| compound | space group | functional | electronic permittivity |
|---|---|---|---|
| AlCrV2O8 | No. 12 | ML-r2SCAN+U and HSE06 | 4.21 |
| CsLiOsH6 | No. 8 | ML-r²SCAN | 3.48 |